Rh15Si4 (space group P-1) by ML-r2SCAN → plasma frequency ω$_p$ 2.53 eV
Ga$_5$NaO$_{12}$Ti$_2$(010) surface (space group Pbam, #55), from the bulk band edges by ML-r2SCAN → valence band maximum below the vacuum level 6.60 eV
RbAgTe2 (space group P4/mbm), (201) surface by ML-r2SCAN+rVV10 → surface energy 0.37 J/m^2
Si$_{0.09375}$Ge$_{0.90625}$/Si$_{0.3125}$Ge$_{0.6875}$ heterostructure, (110) orientation, at the in-plane lattice constant of Ge by ML-HSE06+SOC (remark: this method failed a lab check) → barrier height for electrons going from Si$_{0.09375}$Ge$_{0.90625}$ to Si$_{0.3125}$Ge$_{0.6875}$ -0.03 eV
Na3VO(CO3)(O2)2 (space group Cm) by ML-r2SCAN → CBM effective mass 13.7 m₀
NaO$_6$PuSr$_2$ (space group C222, #21) by ML-r2SCAN+U (remark: without LO-TO splitting) → highest phonon wavenumber at q = 0 (without LO–TO splitting) 729 cm^-1
TiSb$_2$ in contact with Cd$_2$SeTe(001) by ML-r2SCAN with HSE06 band edges (remark: this method failed a lab check) → E$_c$ − E$_F$ at the interface 0.02 eV
amorphous 65La$_2$O$_3$·35Nb$_2$O$_5$ by ML-r2SCAN+rVV10 (remark: a learned potential made the glass) → formation energy per atom (E$_{form}$) -3.48 eV atom⁻¹